Surrogate-model predictions

Pb(001) on top of V2C(110) by ML-r2SCAN+rVV10 (remark: this method has passed no lab check, and failed one on pairs that react) -> ideal work of separation (W_sep) 2.08 J/m²
orthorhombic SrCO3(001)/trigonal CaMg2N2(0001) by ML-r2SCAN+rVV10 -> separation work 0.8 J/m²